* Pt(111)/monolayer antimonene contact: ML-r²SCAN+rVV10 with HSE06 band edges (remark: this method failed a lab check) Schottky barrier to the conduction band 0.98 eV
* Mo(110)/monolayer ZrS3 contact: ML-r²SCAN+rVV10 with HSE06 band edges (remark: this method failed a lab check) Schottky barrier to the conduction band -0.04 eV
* monolayer PtS2 on Ag(111): ML-r²SCAN+rVV10 with HSE06 band edges (remark: this method failed a lab check) Schottky barrier to the conduction band 0.81 eV
* Ir(110)/monolayer arsenene contact: ML-r²SCAN+rVV10 with HSE06 band edges (remark: this method failed a lab check) Schottky barrier to the conduction band 0.93 eV
* monolayer α-In2Se3 (tetrahedral In down) on Re(10-10): ML-r²SCAN+rVV10 with HSE06 band edges (remark: this method failed a lab check) Schottky barrier to the conduction band 0.29 eV
* Pb(111)/monolayer ZrNCl contact: ML-r²SCAN+rVV10 with HSE06 band edges (remark: this method failed a lab check) Schottky barrier to the conduction band 0.14 eV
* Td-WTe2/monolayer antimonene contact: ML-r²SCAN+rVV10 with HSE06 band edges (remark: this method failed a lab check) Schottky barrier to the conduction band 1.32 eV
* Al(110)/monolayer BiOBr contact: ML-r²SCAN+rVV10 with HSE06 band edges (remark: this method failed a lab check) Schottky barrier to the conduction band -0.51 eV
* Cu(111)/monolayer SnS2 contact: ML-r²SCAN+rVV10 with HSE06 band edges (remark: this method failed a lab check) Schottky barrier to the conduction band 0.25 eV
* PtTe2/monolayer SnSe2 contact: ML-r²SCAN+rVV10 with HSE06 band edges (remark: this method failed a lab check) Schottky barrier to the conduction band 0.15 eV
* NiSi2(110)/monolayer HfS2 contact: ML-r²SCAN+rVV10 with HSE06 band edges (remark: this method failed a lab check) Schottky barrier to the conduction band 0.32 eV
* Pb(111)/monolayer MoSi2N4 contact: ML-r²SCAN+rVV10 with HSE06 band edges (remark: this method failed a lab check) Schottky barrier to the conduction band 0.11 eV
* monolayer ZrS3 on Td-MoTe2: ML-r²SCAN+rVV10 with HSE06 band edges (remark: this method failed a lab check) Schottky barrier to the conduction band 0.25 eV
* monolayer α-In2Se3 (octahedral In down) on NiSi2(111): ML-r²SCAN+rVV10 with HSE06 band edges (remark: this method failed a lab check) Schottky barrier to the conduction band -0.44 eV
* V(110)/monolayer Bi2Te3 contact: ML-r²SCAN+rVV10 with HSE06 band edges (remark: this method failed a lab check) Schottky barrier to the conduction band -0.60 eV
* monolayer BiOI on ZrSiSe: ML-r²SCAN+rVV10 with HSE06 band edges (remark: this method failed a lab check) Schottky barrier to the conduction band 0.11 eV
* CoSi2(111)/monolayer SnS2 contact: ML-r²SCAN+rVV10 with HSE06 band edges (remark: this method failed a lab check) Schottky barrier to the conduction band 0.15 eV
* Ti(0001)/monolayer antimonene contact: ML-r²SCAN+rVV10 with HSE06 band edges (remark: this method failed a lab check) Schottky barrier to the conduction band 0.84 eV
* Al(100)/monolayer α-In2Se3 (tetrahedral In down) contact: ML-r²SCAN+rVV10 with HSE06 band edges (remark: this method failed a lab check) Schottky barrier to the conduction band 0.33 eV
* IrO2(110)/monolayer ZrNCl contact: ML-r²SCAN+rVV10 with HSE06 band edges (remark: this method failed a lab check) Schottky barrier to the conduction band 1.24 eV
* HfN(100)/monolayer ZrS3 contact: ML-r²SCAN+rVV10 with HSE06 band edges (remark: this method failed a lab check) Schottky barrier to the conduction band 0.14 eV
* monolayer SnSe on Sn(100): ML-r²SCAN+rVV10 with HSE06 band edges (remark: this method failed a lab check) Schottky barrier to the conduction band 0.72 eV
* In(101)/monolayer BiOCl contact: ML-r²SCAN+rVV10 with HSE06 band edges (remark: this method failed a lab check) Schottky barrier to the conduction band -0.31 eV
* Re(0001)/monolayer GeS contact: ML-r²SCAN+rVV10 with HSE06 band edges (remark: this method failed a lab check) Schottky barrier to the conduction band 0.96 eV
* Pt(111)/monolayer MoSe2 contact: ML-r²SCAN+rVV10 with HSE06 band edges (remark: this method failed a lab check) Schottky barrier to the conduction band 1.02 eV
* Cr(110)/monolayer WS2 contact: ML-r²SCAN+rVV10 with HSE06 band edges (remark: this method failed a lab check) Schottky barrier to the conduction band 0.83 eV
* NiSi2(110)/monolayer GaSe contact: ML-r²SCAN+rVV10 with HSE06 band edges (remark: this method failed a lab check) Schottky barrier to the conduction band 1.31 eV
* ZrSiTe/monolayer ZrS3 contact: ML-r²SCAN+rVV10 with HSE06 band edges (remark: this method failed a lab check) Schottky barrier to the conduction band 0.29 eV
* Cu(100)/monolayer α-In2Se3 (tetrahedral In down) contact: ML-r²SCAN+rVV10 with HSE06 band edges (remark: this method failed a lab check) Schottky barrier to the conduction band 0.21 eV
* Zn(0001)/monolayer HfS2 contact: ML-r²SCAN+rVV10 with HSE06 band edges (remark: this method failed a lab check) Schottky barrier to the conduction band 0.27 eV
* Ir(111)/monolayer WS2 contact: ML-r²SCAN+rVV10 with HSE06 band edges (remark: this method failed a lab check) Schottky barrier to the conduction band 0.86 eV
* monolayer GaTe on In(001): ML-r²SCAN+rVV10 with HSE06 band edges (remark: this method failed a lab check) Schottky barrier to the conduction band 0.51 eV